Estimated by a model fitted to DFT

Calculations on Fm-3m Pd (100) grown on Aea2 Si2CN4 (100) with estimated r2SCAN+rVV10 (remark: this method failed a lab check: work of separation) yield an interface separation energy of 1.65 J m⁻².
With estimated r2SCAN+rVV10, we obtain for Pm-3n V3Sn (110) grown on P-3m1 TiTe2 (0001) an interface separation energy of 2.35 J m⁻².
Calculations on Im-3m Nb(110) on I4/mmm Y2BiO2(001) with estimated r2SCAN+rVV10 yield an interface separation energy of 2.95 J m⁻².
Calculations on C2/c BiVO4 (010) grown on P4/nmm WO3 (001) with estimated r2SCAN+rVV10 yield an interface separation energy of 0.49 J m⁻².
Calculations on CaF2 (110) with a NiAl (110) overlayer with estimated r2SCAN+rVV10 (remark: this method failed a lab check: a work of adhesion's change between two substrates) yield a work of interfacial separation per unit area of 0.69 J m⁻².
Calculations on Os(0001) on B-ended W2B(001) (CuAl2 structure) with estimated r2SCAN+rVV10 (remark: this method has passed no lab check, and failed one on pairs that react) yield a work of interfacial separation per unit area of 4.92 J m⁻².
With estimated r2SCAN+rVV10, we obtain for P4/mcc TaTe4 (100) grown on Pm-3n V3Ge (110) an interface separation energy of 2.84 J m⁻².
Calculations on P4/mmm TaRu (110) grown on Pbcn FeAl3Si2 (001) with estimated r2SCAN+rVV10 yield an interface separation energy of 4.14 J m⁻².
With estimated r2SCAN+rVV10, we obtain for Pt3Sn(111) on GaPO4(01−12) (berlinite structure) (remark: this method failed a lab check: a work of adhesion's change between two substrates) a work of interfacial separation per unit area of 0.89 J m⁻².
With estimated r2SCAN+rVV10, we obtain for F-43m NbFeSb(110) on Pnma LaLuO3(100) an interface separation energy of 2.17 J m⁻².
Calculations on Im-3m Na(110) on R32 Ni3Se2(11-20) with estimated r2SCAN+rVV10 yield an interface separation energy of 1.43 J m⁻².
Calculations on P63/mmc Hf (10-10) grown on P-6m2 ZrTe (11-20) with estimated r2SCAN+rVV10 yield an interface separation energy of 2.48 J m⁻².
Calculations on MoO2 (100) with a TiN (001) overlayer with estimated r2SCAN+rVV10 (remark: this method has passed no lab check, and failed one on pairs that react) yield a work of interfacial separation per unit area of 2.07 J m⁻².
With estimated r2SCAN+rVV10, we obtain for F-43m ZnSe (110) grown on Pnma LaInO3 (110) an interface separation energy of 0.71 J m⁻².
Calculations on Ta2C (01−11) with a Na (110) overlayer with estimated r2SCAN+rVV10 (remark: this method has passed no lab check, and failed one on pairs that react) yield a work of interfacial separation per unit area of 1.28 J m⁻².
Calculations on P63/mmc Cd (10-10) grown on R-3m PtCoO2 (0001) with estimated r2SCAN+rVV10 yield an interface separation energy of 3.76 J m⁻².
Calculations on P63/mmc Ta3AlC2 (0001) grown on C2/m Pt3Si (110) with estimated r2SCAN+rVV10 yield an interface separation energy of 5.4 J m⁻².
With estimated r2SCAN+rVV10, we obtain for P63/mmc Cd (10-10) grown on P63mc AlN (11-20) (remark: this method failed a lab check: work of separation) an interface separation energy of 0.95 J m⁻².
With estimated r2SCAN+rVV10, we obtain for P6222 NbSi2(10-11) on Fm-3m Co(100) an interface separation energy of 4.84 J m⁻².
Calculations on Pm-3n V3Sn(100) on C2/c LiTa3O8(010) with estimated r2SCAN+rVV10 (remark: this method failed a lab check: work of separation) yield an interface separation energy of 2.14 J m⁻².
Calculations on P63/mmc Sr (10-10) grown on P63/mmc Ru (10-11) with estimated r2SCAN+rVV10 yield an interface separation energy of 2.52 J m⁻².
Calculations on C2/c Ba2ZnO3 (001) grown on Fm-3m NaCl (100) with estimated r2SCAN+rVV10 yield an interface separation energy of 0.46 J m⁻².
With estimated r2SCAN+rVV10, we obtain for Pm-3m LiTl (100) grown on P-3m1 CaCd2Sb2 (10-11) (remark: this method failed a lab check: work of separation) an interface separation energy of 0.84 J m⁻².
Calculations on Pm-3m YMg (100) grown on P-43m Cu3TaSe4 (100) with estimated r2SCAN+rVV10 (remark: this method failed a lab check: work of separation) yield an interface separation energy of 2.06 J m⁻².